Surrogate-model predictions

{"compound": "V2B3(010) [Cmcm]/Hf2Si(001) [I4/mcm] interface", "method": "estimated r2SCAN+rVV10", "work of separation [J/m^2]": 5.2}
{"compound": "Sn(100) [I41/amd]/TaON(11-1) [P21/c] interface", "method": "estimated r2SCAN+rVV10", "remark": "this method failed a lab check: work of separation", "work of separation [J/m^2]": 0.66}
{"compound": "P42/mnm V8N(100) on Fm-3m La(110)", "method": "estimated r2SCAN+rVV10", "work of separation [J/m^2]": 2.91}
{"compound": "MnTe(0001) [P63/mmc]/LuVO4(100) [I41/amd] interface", "method": "estimated r2SCAN+rVV10", "work of separation [J/m^2]": 0.32}
{"compound": "Fm-3m LiBr(100) on Pnnm FeP2(101)", "method": "estimated r2SCAN+rVV10", "work of separation [J/m^2]": 0.41}
{"compound": "Sn(110) [I41/amd]/Zr(0001) [P63/mmc] interface", "method": "estimated r2SCAN+rVV10", "work of separation [J/m^2]": 2.83}
{"compound": "Rh(111)/Mo-terminated Mo2B(001)", "method": "estimated r2SCAN+rVV10", "remark": "this method has passed no lab check, and failed one on pairs that react", "work of separation [J/m^2]": 5.76}
{"compound": "Co2MnSn(111) [Fm-3m]/Ca2PI(0001) [R-3m] interface", "method": "estimated r2SCAN+rVV10", "remark": "this method failed a lab check: work of separation", "work of separation [J/m^2]": 0.81}